Estimates for ideal, clean interfaces

When P41212 MgAs4(100) on Fm-3m LiBr(100) is calculated with estimated r2SCAN+rVV10, the work of separation is 0.24 J/m².